Estimates for ideal, clean interfaces

Al(111)/Ta₃N₅(011) stack by ML-estimated r2SCAN+rVV10 (remark: this method failed its lab check) -> work of separation 1.27 J/m²
cubic BaSnO₃(100) with a hexagonal RhTe(10-10) overlayer by ML-estimated r2SCAN+rVV10 (remark: this method failed a lab check: work of separation) -> work of separation 0.45 J/m²
rhombohedral Th₃N₄(0001) with a cubic NdB₆(111) overlayer by ML-estimated r2SCAN+rVV10 (remark: this method failed a lab check: work of separation) -> work of separation 1.46 J/m²
cubic VTc(110) with a cubic SrHg(100) overlayer by ML-estimated r2SCAN+rVV10 -> work of separation 2.38 J/m²
cubic NbN(100) with a cubic Cs(110) overlayer by ML-estimated r2SCAN+rVV10 -> work of separation 0.54 J/m²
tetragonal HfO₂(101) with a monoclinic Bi₂O₃(010) overlayer by ML-estimated r2SCAN+rVV10 -> work of separation 0.62 J/m²
monoclinic Cu₂SiSe₃(010) with a cubic AlP(110) overlayer by ML-estimated r2SCAN+rVV10 -> work of separation 1.78 J/m²
P-3m1 Ba3MgNb2O9(11-20) on Fd-3m ZnAl2S4(110) by ML-estimated r2SCAN+rVV10 -> work of separation 1.13 J/m²
cubic Li₂Te(111) with a trigonal Ge₂As₂Te₅(0001) overlayer by ML-estimated r2SCAN+rVV10 -> work of separation 0.3 J/m²
monoclinic Ta₆S(10-1) with a cubic LaMg₂(110) overlayer by ML-estimated r2SCAN+rVV10 -> work of separation 2.42 J/m²
monoclinic BiO₂(100) with a hexagonal Nb₂GaC(0001) overlayer by ML-estimated r2SCAN+rVV10 (remark: this method failed a lab check: work of separation) -> work of separation 5.17 J/m²
cubic ZrMo₂(111) with a rhombohedral PdCoO₂(0001) overlayer by ML-estimated r2SCAN+rVV10 -> work of separation 6.09 J/m²
P4/mmm CoPt(001) on Pnnm OsAs2(101) by ML-estimated r2SCAN+rVV10 (remark: this method failed a lab check: work of separation) -> work of separation 3.24 J/m²
hexagonal YSF(0001) with a cubic V₃Sb(111) overlayer by ML-estimated r2SCAN+rVV10 (remark: this method failed a lab check: work of separation) -> work of separation 1.67 J/m²
P63mc MoN(10-10) on R-3m LiPb(10-11) by ML-estimated r2SCAN+rVV10 -> work of separation 1.73 J/m²
cubic Nb₃Al₂C(100) with a cubic LaPb₃(110) overlayer by ML-estimated r2SCAN+rVV10 -> work of separation 2.03 J/m²